Machine-learning estimates, not calculations

At the surrogate r2SCAN+rVV10 level, SrCuAs(0001) grown on RuGa2(010) shows an interfacial work of separation of 1.34 J m-2.